Ge diffusion via vacancies in Ti4Ge3Si (P2_1/m, no. 11) (path: the easiest) was studied in ML-r2SCAN on a learned potential's paths, where its migration barrier equals 0.66 eV.
Within ML-r2SCAN on a learned potential's paths, H diffusing interstitially in C4H4O4Pb (P2_1/c, no. 14) (ion charge: 2, path: the easiest) is found to have a migration barrier of 0.44 eV.
Mg migration by the interstitial mechanism in Mg4Ta2O9 (P-3c1) (charge: 2, path: the easiest) was studied in ML-r2SCAN on a learned potential's paths, where its migration barrier equals 2.29 eV.
Within ML-r2SCAN on a learned potential's paths, Ba migration by the interstitial mechanism in BaGa2O4 (Ama2) (charge: 2, path: the easiest) is found to have a migration barrier of 0.77 eV.
Within ML-HSE06 on a learned potential's paths, Be diffusing interstitially in chalcopyrite BeSiP2 (ion charge: 2, path: the easiest) is found to have a migration barrier of 0.48 eV.
N diffusion via vacancies in OsCa3N3 (P4mm, no. 99) (path: the easiest) was studied in ML-r2SCAN on a learned potential's paths, where its migration barrier equals 1.68 eV.
Within ML-r2SCAN on a learned potential's paths, Mo diffusion via vacancies in Mo2C (P-31m, no. 162) (path: the easiest) is found to have a migration barrier of 2.46 eV.
Na diffusing interstitially in AlMg2NaS4 (I-42m, no. 121) (ion charge: 1, path: the easiest) was studied in ML-HSE06 on a learned potential's paths, where its migration barrier equals 0.30 eV.
Within ML-HSE06 on a learned potential's paths, O migration by the vacancy mechanism in AsScO3 (C2/c) (charge: -2, path: the easiest) is found to have a migration barrier of 0.63 eV.
Sn diffusion via vacancies in Sn12Ni5 (P4/mmm, no. 123) (path: the easiest) was studied in ML-r2SCAN on a learned potential's paths, where its migration barrier equals 0.52 eV.
Nb diffusing interstitially in Al3Nb12Sr (Ibam, no. 72) (path: the easiest) was studied in ML-r2SCAN on a learned potential's paths, where its migration barrier equals 0.37 eV.
Au diffusing interstitially in Al7Au3Sc (R-3c, no. 167) (path: the easiest) was studied in ML-r2SCAN on a learned potential's paths, where its migration barrier equals 0.99 eV.
Within ML-HSE06 on a learned potential's paths, O diffusion via vacancies in MoBi2O6 (I-42m, no. 121) (ion charge: -2, path: the easiest) is found to have a migration barrier of 0.44 eV.
Within ML-HSE06 on a learned potential's paths, Na diffusing interstitially in IrBi3Na4Rb6Fr2 (P3m1, no. 156) (path: the easiest) is found to have a migration barrier of 0.31 eV.
Within ML-r2SCAN+rVV10 on a learned potential's paths, Sc diffusion via vacancies in ScTe3 (Cmcm, no. 63) (path: the easiest) is found to have a migration barrier of 1.59 eV.
Within ML-r2SCAN on a learned potential's paths, Al diffusion via vacancies in Al3K8P3O16 (Cm, no. 8) (ion charge: 1, path: the easiest) is found to have a migration barrier of 1.74 eV.
Within ML-r2SCAN+rVV10 on a learned potential's paths, Li diffusing interstitially in Li2S3 (Cmc2_1, no. 36) (ion charge: 1, path: the easiest) is found to have a migration barrier of 0.29 eV.
Na diffusing interstitially in InMnNaF6 (P321, no. 150) (ion charge: 1, path: the easiest) was studied in ML-r2SCAN+U on a learned potential's paths, where its migration barrier equals 0.34 eV.
Vanadium diffusion via vacancies in Ga2V17Ge5 (P4_12_12, no. 92) (path: the easiest) was studied in ML-r2SCAN on a learned potential's paths, where its migration barrier equals 0.91 eV.
Within ML-r2SCAN on a learned potential's paths, Ag diffusion via vacancies in Ag6ZnBe2Ge3Te4S8 (P-1, no. 2) (ion charge: 1, path: the easiest) is found to have a migration barrier of 0.31 eV.
Within ML-r2SCAN on a learned potential's paths, Pd migration by the interstitial mechanism in Pd5Te4 (C2/m) (path: the easiest) is found to have a migration barrier of 0.47 eV.
Cd diffusion via vacancies in CdTe (Fm-3m, no. 225) (ion charge: 2, path: the easiest) was studied in ML-r2SCAN on a learned potential's paths, where its migration barrier equals 0.73 eV.
Within ML-HSE06 on a learned potential's paths, Lu diffusion via vacancies in Ga3AlLu4O12 (C2/m, no. 12) (ion charge: 3, path: the easiest) is found to have a migration barrier of 2.44 eV.
O diffusing interstitially in Al2Si4O12 (P-1, no. 2) (ion charge: 1, path: the easiest) was studied in ML-HSE06 on a learned potential's paths, where its migration barrier equals 1.14 eV.
Within ML-r2SCAN+rVV10 on a learned potential's paths, Ag diffusion via vacancies in CdAg2SiTe4 (I-42m, no. 121) (ion charge: 1, path: the easiest) is found to have a migration barrier of 0.59 eV.
Ra migration by the interstitial mechanism in Ra2Ti6O13 (C2/m) (charge: 2, path: the easiest) was studied in ML-r2SCAN+U on a learned potential's paths, where its migration barrier equals 2.52 eV.
Within ML-r2SCAN+rVV10 on a learned potential's paths, Te diffusing interstitially in Zn7MgTe8 (F-43m, no. 216) (path: the easiest) is found to have a migration barrier of 0.15 eV.
S diffusion via vacancies in Mg5Ca3S8 (R-3m, no. 166) (ion charge: -2, path: the easiest) was studied in ML-HSE06 on a learned potential's paths, where its migration barrier equals 1.58 eV.
Within ML-r2SCAN on a learned potential's paths, Se diffusing interstitially in W2HgSe2S2 (R-3m, no. 166) (ion charge: 1, path: the easiest) is found to have a migration barrier of 0.49 eV.
Mn migration by the vacancy mechanism in SrMnO2 (Pca21) (charge: 2, path: the easiest) was studied in ML-HSE06 on a learned potential's paths, where its migration barrier equals 1.15 eV.
Sr diffusion via vacancies in SnGa2Sr2P2O12 (P2/m, no. 10) (ion charge: 2, path: the easiest) was studied in ML-HSE06 on a learned potential's paths, where its migration barrier equals 2.03 eV.
Ca diffusion via vacancies in Ta2Ca2SrRaO9 (I-4m2, no. 119) (ion charge: 2, path: the easiest) was studied in ML-r2SCAN on a learned potential's paths, where its migration barrier equals 1.93 eV.